Calculated results with some random noise added

When Mg on Al's site next to Ti on Al's site in α-Al2O3 [R-3c] is calculated with approximate HSE06, the association energy (energy released on pairing) for Fermi energy at the valence band edge is -0.02 eV. When the Hf–Zn complex (HfGa–ZnGa) in beta-gallia is calculated with approximate HSE06, the association energy (energy released on pairing) for (Hf_Ga–Zn_Ga)⁺¹ from Hf_Ga⁺¹ + Zn_Ga⁰ is -0.06 eV. When Lu on Hf's site next to Y on Hf's site in monoclinic HfO2 [P21/c] is calculated with approximate HSE06 (remark: the host may rearrange around Lu_Hf–Y_Hf(+2); the host may rearrange around Y_Hf(+1)), the association energy (energy released on pairing) for (Lu_Hf–Y_Hf)⁺² from Lu_Hf⁺¹ + Y_Hf⁺¹ is 0.77 eV. We ran approximate HSE06 on the F–Sn complex (FO–SnSi) in quartz (silicon(IV) oxide) [P3221] and found that its association energy (energy released on pairing) for (F_O–Sn_Si)⁺¹ from F_O⁺¹ + Sn_Si⁰ is 0.75 eV. We ran approximate HSE06 on the As–Ga complex (AsGe–GaGe) in argutite (germanium oxide) and found that its association energy (energy released on pairing) for (As_Ge–Ga_Ge)⁰ from As_Ge⁺¹ + Ga_Ge⁻¹ is 0.61 eV. We ran approximate HSE06 on La on Zr's site next to Y on Zr's site in ZrSiO4 [I41/amd] and found that its association energy (energy released on pairing) for (La_Zr–Y_Zr)⁰ from La_Zr⁰ + Y_Zr⁰ is 0.35 eV.